| formula | symmetry | method | result |
|---|---|---|---|
| RaTiSe3 | Pnma | ML-r²SCAN | estimated Eg^dir 0.21 eV |
| Ba3ZnIrO6 (barium zinc iridium oxide) | R-3c, rhombohedral | ML-HSE06 | linear birefringence 0.244 |